Machine-learning estimates, not calculations

{"formula": "P63mc AlN(10-10) on Pnma Ca2Sn(001)", "xc": "surrogate r²SCAN+rVV10", "work of separation [J/m²]": 1.3}
{"formula": "cubic TiN(100)/cubic V3Ge(100) interface", "xc": "surrogate r²SCAN+rVV10", "work of separation [J/m²]": 2.8}
{"formula": "tetragonal Sr2TiO4(110)/hexagonal InN(11-20) interface", "xc": "surrogate r²SCAN+rVV10", "work of separation [J/m²]": 1}
{"formula": "trigonal SiTe2(0001)/orthorhombic Sr2SnS4(100) interface", "xc": "surrogate r²SCAN+rVV10", "remark": "this method failed a lab check: work of separation", "work of separation [J/m²]": 0.3}
{"formula": "Tl(0001) coating on WSi-terminated W5Si3(110)", "xc": "surrogate r²SCAN+rVV10", "remark": "this method has passed no lab check, and failed one on pairs that react", "work of separation [J/m²]": 1.9}
{"formula": "cubic Rb2Se(111)/hexagonal BaAgSb(0001) interface", "xc": "surrogate r²SCAN+rVV10", "work of separation [J/m²]": 0.7}
{"formula": "I41md NbAs(101) on Pnma PtSi(100)", "xc": "surrogate r²SCAN+rVV10", "work of separation [J/m²]": 3.2}
{"formula": "hexagonal ScB2(10-11)/hexagonal Ho(0001) interface", "xc": "surrogate r²SCAN+rVV10", "work of separation [J/m²]": 3}